Estimates for ideal, clean interfaces

{"compound": "Au(111) on AlPO4(10−12) (berlinite structure)", "method": "ML-r²SCAN+rVV10", "remark": "this method failed a lab check: a work of adhesion's change between two substrates", "work of separation [J/m²]": 0.33}
{"compound": "hexagonal Ti(0001)/pyrochlore-type La2Zr2O7(110)", "method": "ML-r²SCAN+rVV10", "remark": "this method failed a lab check: work of separation", "work of separation [J/m²]": 1.58}
{"compound": "body-centered cubic Nb(100)/face-centered cubic Pd(100)", "method": "ML-r²SCAN+rVV10", "work of separation [J/m²]": 4.64}
{"compound": "Re(0001) on a MnP-type NiSi(011) substrate", "method": "ML-r²SCAN+rVV10", "remark": "this method has passed no lab check, and failed one on pairs that react", "work of separation [J/m²]": 4.07}